ML-r2SCAN gives one hafnium and one tin atom with their lattice sites swapped in Hf₃O₈Sn (I4̄2m) (charge: 0) an energy cost of swapping two nearby atoms of 0.1 eV.

ML-r2SCAN gives the (110) surface of Mn4Zn39Pd13 (C2/m) a work function of 4.3 eV.

ML-r²SCAN with HSE06 band edges predicts that substitutional Fe on the Tm site in double perovskite Ba₂NbO₆Tm (in the growth that favours it most) (remark: further charges may be stable) has a defect formation energy with E_F halfway between the VBM and CBM of 0.3 eV.

ML-r2SCAN predicts that Ba₄Sc₅(101̄0) (P6₃/mmc) has a surface formation energy of 0.4 J m-2.

ML-r2SCAN predicts that CaLa₂N(0001) (P3̄m1) has a work function of 3.3 eV.

ML-r2SCAN predicts that Au₃BaTe₃(213̄1) (P6₃/m) has a work function of 4.7 eV.

ML-r2SCAN gives one germanium and one vanadium atom with their lattice sites swapped in CuGeO₁₂Rh₂V₂ (C2/m) (charge: 0) an energy cost of swapping two nearby atoms of 0.2 eV.

ML-r²SCAN+rVV10 predicts that P₄S₃ (Pnma) has a formation energy of -0.2 eV/atom.

ML-r²SCAN+rVV10 gives amorphous Fe₂₆Co₂₁N₄₀H₁₃ (2.199 g/cm3) (remark: a learned potential made the glass) an energy of formation ΔE_f of 0.1 eV/atom.

ML-r²SCAN+rVV10 predicts that rhombohedral AlF₃(0001) on tetragonal MgSiAs₂(110) (remark: this method failed a lab check) has a work of separation (WoS) of 1.2 J m-2.

ML-r2SCAN gives amorphous SiO2/HfO2 with an oxide layer of 50% Ca and 50% Mo (remark: a learned potential made the glass; this method failed a lab check; the HfO2 is largely crystalline) a ΔVt of -0.52 V.

ML-r²SCAN+rVV10 with HSE06 band edges gives substitutional F on the S site in Ga₂S₃ (Cc) (in the growth that favours it most) (remark: further charges may be stable) a defect formation energy with E_F halfway between the VBM and CBM of 0.9 eV.

ML-r2SCAN predicts that ErSn₆V₆ (P6/mmm) has a K_0 of 120 GPa.

ML-r²SCAN+rVV10 predicts that C₈H₂₃AgN₂O₅ (P1̄) has a G of 6 GPa.

ML-HSE06 with spin–orbit coupling predicts that an AlAs/InₓGa₁₋ₓP (x = 0.3125) heterostructure (substrate: In₀.₅₆₂₅Al₀.₄₃₇₅P(001)) (remark: this method failed a lab check) has a conduction band offset ΔE_c (positive if lower in AlAs) of 0.1 eV.

ML-r²SCAN+rVV10 predicts that ML PtSe₂ in contact with Cr(100) has a rigid work of separation of 4.2 J m-2.

ML-r²SCAN and r²SCAN+rVV10 gives Ag₂Se₂Sr (P3̄m1) a high-frequency relative permittivity of 7.0.

ML-HSE06+D3 gives Ga₂O₁₀Se₃ (Cmc2₁) a predicted band gap of 5.3 eV.

ML-r²SCAN+rVV10 gives CsGaSnS4 (P2/c) a K_0 of 23 GPa.

ML-r²SCAN+rVV10 predicts that ML BiOCl in contact with Au(111) has a rigid work of separation of 0.4 J m-2.

ML-r2SCAN predicts that AlBO₄Sn (Pnma) (at 300 K) has a lattice thermal conductivity κ_l in the absence of isotopic disorder of 8 W/m·K.

ML-r2SCAN predicts that O₉TlU₃ (P6/mmm) has an average linear thermal expansion coefficient at 300 K of 5 ×10⁻⁶ K⁻¹.

ML-r²SCAN+rVV10 predicts that a film of Rh(111) on FeB-type TiSi(001) (remark: this method failed a lab check) has an interfacial cleavage energy of 4.8 J m-2.

ML-r2SCAN predicts that a solid solution of hafnium in ruthenium at a temperature of 450 K has a Gibbs energy of GB segregation of -0.5 eV.

ML-r2SCAN predicts that AlGa₃Si₂ (P4/mmm) has a plasma frequency of 9.7 eV.

ML-r²SCAN+rVV10 predicts that the (101) surface of CuAu2TaSe4 (P-42m) has a surface formation energy of 0.5 J m-2.

ML-r2SCAN predicts that CHf₂N₄W (R3̄m) has a K_0 of 245 GPa.

ML-r2SCAN gives LaRbSe₂ (R3̄m) a Tr(κ_L)/3 of the isotopically pure material at 300 K (BTE, r2SCAN functional) of 2.9 W/m·K.

ML-r2SCAN predicts that FePd₈Pt₇TaZn₂ (Immm) has a plasma frequency of 3.4 eV.

an ML model of the study of a defect (r²SCAN, against HSE06's band edges) predicts that substitutional Y on the Si site in BeMgP₄Si₂ (I4̄) (remark: further charges may be stable) has a defect formation energy at mid-gap under the most favorable growth conditions of 2.8 eV.

ML-r²SCAN+rVV10 with HSE06 band edges predicts that a tetragonal TiAl(110) contact to cubic CdS(110) (remark: this method failed a lab check) has an n-SBH of -0.1 eV.

ML-r²SCAN+rVV10 predicts that I₉In₄Rb₅ (I4/mmm) has a predicted band gap of 1.7 eV.